Compound, Symmetry, Method, Remark, Result
La5GeP2, Pbam, ML-r²SCAN+rVV10, -, estimated energy band gap 0.0 eV
"interface between WIr₃ and Si(111), with Ge segregated at the interface", -, ML-r²SCAN with HSE06 band edges, this method failed a lab check, barrier height Φ_Bn 0.7 eV
CsCuF3, I4/mcm, ML-r²SCAN and HSE06, -, optical dielectric constant 2.5
HfGe₂MoPd₂Rh₂, Imm2, ML-r2SCAN, -, bulk modulus 201 GPa